Estimates for ideal, clean interfaces

crystal  functional  remark  work of separation [J/m²]
P63/mmc Cd(0001) on C2/c SrAl4O7(001)  surrogate r²SCAN+rVV10  this method failed a lab check: work of separation  0.74
Pb (110)/MgCl2 (0001) stack  surrogate r²SCAN+rVV10  this method failed a lab check: work of separation  0.19
LaTe (100)/FeSi (110) stack  surrogate r²SCAN+rVV10  this method failed a lab check: work of separation  1.97
SmRh (111)/BaCu2Se2 (101) stack  surrogate r²SCAN+rVV10  this method failed a lab check: work of separation  2.15
Pd (110)/ZnGeP2 (101) stack  surrogate r²SCAN+rVV10  this method failed a lab check: work of separation  3.18
In6WO12 (0001)/Li3Sb (111) stack  surrogate r²SCAN+rVV10  -  1.14
Pt (001) bonded to LiGaO2 (100) (β-NaFeO2 type)  surrogate r²SCAN+rVV10  this method failed a lab check: a work of adhesion's change between two substrates  1.95
BaAgSb (10-10)/RbAlF4 (001) stack  surrogate r²SCAN+rVV10  -  0.38
Cu3Au (111) bonded to NiSi (011) (MnP type)  surrogate r²SCAN+rVV10  this method has passed no lab check, and failed one on pairs that react  2.8
Ni (111) bonded to TiAl-terminated Ti3AlN (111) (antiperovskite type)  surrogate r²SCAN+rVV10  this method has passed no lab check, and failed one on pairs that react  4.94
Ir (111) bonded to WO3 (010) (monoclinic tungsten trioxide type)  surrogate r²SCAN+rVV10  this method failed a lab check: a work of adhesion's change between two substrates  0.64
CoPt (001)/TiSb2 (110) stack  surrogate r²SCAN+rVV10  -  3.59
Ru5Si3 (100)/BiTi8O7 (010) stack  surrogate r²SCAN+rVV10  -  3.23
Pd2Si (0001)/SnWO4 (010) stack  surrogate r²SCAN+rVV10  this method failed a lab check: work of separation  0.96
Pm-3m Pd3Sn(110) on Fd-3m ZrW2(110)  surrogate r²SCAN+rVV10  -  5.18
Pm-3m FeRh(100) on I-4 Ni3P(100)  surrogate r²SCAN+rVV10  -  4.53
Sc3InN (100)/Lu (10-10) stack  surrogate r²SCAN+rVV10  -  2.35
Tl (10-10)/SiO2 (100) [P41212] stack  surrogate r²SCAN+rVV10  this method failed a lab check: work of separation  1.39
ZrS (001)/Na2PtO2 (001) stack  surrogate r²SCAN+rVV10  this method failed a lab check: work of separation  0.55
Nb (100)/Lu (10-11) stack  surrogate r²SCAN+rVV10  -  3.55
hexagonal YSi2 (11-20)/cubic BN (110) stack  surrogate r²SCAN+rVV10  this method failed a lab check: work of separation  0.92
LaB6 (111)/B13C2 (0001) stack  surrogate r²SCAN+rVV10  -  3.58
NdTe (100)/BaS3 (001) stack  surrogate r²SCAN+rVV10  this method failed a lab check: work of separation  1.13
IrSi (010)/CoSi2 (111) stack  surrogate r²SCAN+rVV10  -  3.09
Hf2Ge (101)/LaCuOSe (101) stack  surrogate r²SCAN+rVV10  this method failed a lab check: work of separation  1.78
WB (001)/BiTi8O7 (010) stack  surrogate r²SCAN+rVV10  -  2.73
YCo5 (10-10)/ErMg (100) stack  surrogate r²SCAN+rVV10  -  3.77
Sc2C (0001)/HfO2 (010) [Pbca] stack  surrogate r²SCAN+rVV10  this method failed a lab check: work of separation  2.8
RuB2 (110)/ZrSi (010) stack  surrogate r²SCAN+rVV10  -  3.41
Au (110)/MgPdF6 (01-12) stack  surrogate r²SCAN+rVV10  this method failed a lab check: work of separation  0.97
MgB2 (0001)/Na (111) stack  surrogate r²SCAN+rVV10  -  1.92
TaGe2 (0001)/NbAs2 (10-1) stack  surrogate r²SCAN+rVV10  -  2.01